Surrogate-model predictions

ML-predicted HSE06 gives a vacant O site adjacent to a Ni interstitial in bixbyite scandium oxide (remark: shallow levels aren't counted) a (4+/3+) charge transition level above the VBM of 1.57 eV.

ML-HSE06 predicts that In-site As adjacent to a Li interstitial in bixbyite indium oxide (Ia-3) has an Eb (positive means attraction) for (As_In–Li_i)^{•} from As_In^{×} + Li_i^{•} of 0.39 eV.

ML-predicted HSE06 predicts that Sn-site Y adjacent to a Ni interstitial in cassiterite (tin dioxide) has an Eb (positive means attraction) for (Y_Sn–Ni_i)^{•} from Y_Sn′ + Ni_i^{••} of 1.35 eV.

ML-HSE06 predicts that C-site Ti adjacent to Si-site vanadium in 4H-silicon carbide has an Eb (positive means attraction) for Fermi energy at mid-gap of 0.8 eV.

surrogate HSE06 predicts that a Cu interstitial adjacent to a Ni interstitial in carbon (C) (Fd-3m) has an Eb (positive means attraction) for (Cu_i–Ni_i)^{•} from Cu_i^{•} + Ni_i^{×} of 0.74 eV.

ML-estimated r2SCAN predicts that Si_i diffusion in tungsten disulfide (WS2) (P6_3/mmc) (bulk 2H, q=+2) has a migration barrier of 1.28 eV.

ML-predicted HSE06 predicts that Hf-site Cu adjacent to O-site Te in monoclinic hafnium oxide has an Eb (positive means attraction) for (Cu_Hf–Te_O)′′ from Cu_Hf′′ + Te_O^{×} of 2.03 eV.

estimated HSE06 predicts that N-site C adjacent to a Cu interstitial in wurtzite gallium nitride has an Eb (positive means attraction) for (C_N–Cu_i)^{×} from C_N′ + Cu_i^{•} of 1.05 eV.

ML-estimated HSE06 predicts that Ti on Al's site next to W on Al's site in wurtzite AlN (P63mc) has an Eb (positive means attraction) for (Ti_Al–W_Al)′ from Ti_Al^{×} + W_Al′ of 0.83 eV.

ML-estimated HSE06 predicts that Mo-site Nb adjacent to a Fe interstitial in 2H-molybdenum disulfide has an Eb (positive means attraction) for neutral pair from neutral constituents of 1.8 eV.

ML-predicted HSE06 gives Ce on O's site next to Zn on Ce's site in ceria (CeO2) (Fm-3m) an Eb (positive means attraction) for (Ce_O–Zn_Ce)^{•••} from Ce_O^{•••••} + Zn_Ce′′ of 3.57 eV.

ML-estimated HSE06 predicts that Ca on Zr's site next to Sn on Zr's site in monoclinic ZrO2 (P21/c) (remark: shallow levels aren't counted) has a (2-/4-) charge transition level above the VBM of 4.53 eV.